ML-r²SCAN+rVV10 with HSE06 band edges gives PtSe2 monolayer/Fe (100) (remark: this method failed a lab check) a Schottky barrier Φn of 1.2 eV.

ML-r²SCAN+rVV10 with HSE06 band edges predicts that monolayer Bi2Se3 on Sn(101) (remark: this method failed a lab check) has a Schottky barrier Φn of -0.8 eV.

ML-r²SCAN+rVV10 with HSE06 band edges gives MoSSe monolayer (Se side down)/Sb (01-12) (remark: this method failed a lab check) a Schottky barrier Φn of 0.7 eV.

ML-r²SCAN+rVV10 with HSE06 band edges gives GaSe monolayer/TiC (100) (remark: this method failed a lab check) a Schottky barrier Φn of 1.0 eV.

ML-r²SCAN+rVV10 with HSE06 band edges predicts that BiOCl monolayer/CuZn (110) (remark: this method failed a lab check) has a Schottky barrier Φn of -0.1 eV.

ML-r²SCAN+rVV10 with HSE06 band edges gives monolayer WSSe (Se side down) on CoSi2(111) (remark: this method failed a lab check) a Schottky barrier Φn of 1.7 eV.

ML-r²SCAN+rVV10 with HSE06 band edges predicts that ZrSe2 monolayer/Cu (110) (remark: this method failed a lab check) has a Schottky barrier Φn of 0.2 eV.

ML-r²SCAN+rVV10 with HSE06 band edges predicts that WSSe monolayer (S side down)/PdTe2 (remark: this method failed a lab check) has a Schottky barrier Φn of 0.8 eV.